# Neural-network predictions for possibly hypothetical materials (not simulated directly)

| crystal | theory | remark | threshold voltage shift [V] |
|---|---|---|---|
| a-SiO2/a-HfO2 (oxide layer: 50% Ba + 50% Ho) | ML-DFT (r2SCAN) | a learned potential made the glass; this method failed a lab check; the HfO2 is largely crystalline | -0.921 |